At the ML-PBEsol + SOC level, orthorhombic Al1 V1 W2 (Immm) shows an intrinsic resistivity at 300 K of 31 μΩ-cm.